Read every value below as a machine-learned estimate of what the stated method would give, not as a calculation or measurement. Some random noise has been added.

The ML-r2SCAN value of the relaxed adhesion energy (work per area to split the interface, minimized over which surface keeps the impurity) for Au(001) bonded to Hf-ended orthorhombic perovskite-type SrHfO3(101) with F at a coverage of 1/2 ML in between (remark: not checked against measurements) is 1.13 J/m2.
According to ML-r2SCAN, the relaxed work of separation (impurity left on the energetically preferred surface) for Mo(110) on Mo-ended cubic perovskite-type SrMoO3(001) with B impurities at 4.8e14 cm⁻² where the two meet (remark: not checked against measurements) equals 3.05 J/m².
With exchange and correlation described by ML-r2SCAN, the relaxed separation work (lower of the values for leaving the impurity on the film or on the substrate) for Nb(110) in contact with rock salt-type TiN(110) across an interface containing 1.1e15 atoms/cm² of Al (remark: not checked against measurements) is about 2.9 J/m².
In ML-r2SCAN+rVV10, the interfacial work of separation (both surfaces relaxed, impurity retained by the one that binds it more strongly) associated with Cu(111) on molybdenum disilicide-type WSi2(001) with an amount of C equivalent to 0.60 ML trapped beneath the film (remark: this method has passed no lab check, and failed one on pairs that react) is 1.70 J/m².
The predicted relaxed work of separation (cost per unit area of detaching the film, with the impurity on the more favourable face) for a film of Ni(111) on TaN(001) (rock salt structure) with Si impurities at 1.2e15 cm⁻² at the interface (remark: this method has passed no lab check, and failed one on pairs that react), using ML-r2SCAN+rVV10, is about 2.2 J/m².
What does ML-r2SCAN+rVV10 give for the relaxed work of separation of Sn(100) deposited over 11.0 atoms of N per square nanometre on rock salt-type TaC(001) (remark: this method has passed no lab check, and failed one on pairs that react)? 1.0 J/m2.
The predicted relaxed separation work (lower of the values for leaving the impurity on the film or on the substrate) for Cu(111) on N-ended tungsten carbide-type TaN(0001) with Cl at a coverage of 0.56 ML between them (remark: this method has passed no lab check, and failed one on pairs that react), using ML-r2SCAN+rVV10, is about 0.5 J/m².
Estimated relaxed interfacial work of separation for LaGaO3(120) (orthorhombic perovskite structure) covered first with 8.8e14 Al atoms per square centimetre and then with In(101) (remark: this method failed a lab check: a work of adhesion's change between two substrates) (ML-r2SCAN+rVV10): 1.3 J/m2.
Turning to the TiAl(101)/HfO2(001) (tetragonal zirconia structure) junction incorporating 9.2e14 atoms/cm² of S (remark: not checked against measurements), the ML-r2SCAN work of separation (relaxed, with the impurity staying on whichever surface gives the lower energy) amounts to 0.6 J/m2.
ML-r2SCAN puts the film-substrate work of separation (including relaxation, with the impurity remaining on the surface where it is more stable) for Cu(111) bonded to Co2Si-type Ni2Si(210) with 11.3 O atoms per square nanometre in between (remark: not checked against measurements) at about 1.0 J/m2.
